Machine-learning estimates, not calculations

At the ML-estimated HSE level, B on N's site next to Cu on B's site in h-BN (remark: shallow levels aren't counted) shows a transition level above valence band (-1/-2) of 4.33 eV.
According to ML-predicted HSE, a vanadium interstitial complexed with an oxygen interstitial in diamond cubic Si (remark: shallow levels aren't counted) has a transition level above valence band (+2/+1) of 0.22 eV.
According to ML-predicted HSE, Na_Hf–C_O in monoclinic HfO2 (remark: shallow levels aren't counted) has a transition level above valence band (-3/-5) of 4.23 eV.
At the surrogate HSE level, W_Al–P_Al in alpha-Al2O3 (remark: shallow levels aren't counted) shows a transition level above valence band (+3/+1) of 4.1 eV.